At the ML-r2SCAN+rVV10 with HSE06 band edges level, RuO₂(100) deposited on TlInSe₂(211) (remark: this method failed a lab check) shows a Schottky barrier height for electrons of 0.7 eV.
According to ML-r2SCAN+rVV10, Sn(100) on TiAl-ended Ti3AlN(001) (antiperovskite structure) (remark: this method failed a lab check) has a W_sep of 2.1 J/m^2.